Learned estimates of DFT results for materials that may not exist.

According to ML-r2SCAN with HSE06 band edges, a substitutional aluminum impurity at the magnesium site (Al_Mg) in calcium magnesium nitride (space group P-3m1) (in the growth that favours it most) (remark: further charges may be stable) has a defect formation energy at the valence band maximum (q = +1) of -1.70 eV.

According to ML-r2SCAN+rVV10, Mg2Pd2Bi (space group P-1) has an elastic stiffness constant C44 of 25.6 GPa.

At the ML-DFT (r2SCAN) level, ZnGaAlO4 (space group P4122) shows a highest Γ-point LO phonon wavenumber of 769 cm⁻¹.

At the ML-DFT (r2SCAN) level, YAg2Si2 (space group I4/mmm) shows a reflectivity at the dip of 43.4 %.

According to ML-DFT (r2SCAN), Ti3Co6Te4P3Rh2 (space group Cm) has a phonon free energy at 200 K of 20.9 meV atom⁻¹.

At the ML-DFT (r2SCAN) level, P3Ir2Sn4 (space group C2/m) shows a SOC-corrected formation energy of -0.22 eV/atom.

According to ML-r2SCAN+rVV10, HfS2 (0001) [P-3m1]/NaCl (110) [Fm-3m] has a shortest film–substrate distance of 3.15 angstrom.

According to ML-DFT (r2SCAN), Ca5Mg2In (space group I4/mcm) has a resistivity × MFP along the best axis of 21.6 ×10⁻¹⁶ Ω m².